According to ML-DFT-r2SCAN, tetragonal GaPd14Sc (P4/mmm) has a plasma frequency of 4.03 eV.
At the ML-DFT-r2SCAN level, hexagonal InNiLa (P-62m) shows a shear modulus μ of 25.7 GPa.
At the ML-DFT-r2SCAN level, orthorhombic AlCaNaAs2 (Cmc21) (absolute temperature 300 K) shows a lattice thermal conductivity without isotope scattering of 2.91 W/m·K.
At the ML-DFT-r2SCAN level, a (110)-oriented surface of tetragonal Pd2SrSiP (I4mm) shows a surface energy σ of 0.99 J/m^2.
At the ML-r²SCAN+U and HSE06 level, orthorhombic MnCuPO4 (P21212) shows an electronic dielectric constant of 3.32.
At the ML model of a learned potential level, amorphous 79.1SiO2-16.3Al2O3-4.7SrO (mol%) shows a mass density of 2.40 g/cm^3.
According to ML-r²SCAN+rVV10, orthorhombic ZnCuMnP2 (Immm) has a formation energy of -0.22 eV atom⁻¹.
At the ML-DFT-HSE06 level, monoclinic BiGa2O6As (C2/c) shows a predicted E_g of 4.03 eV.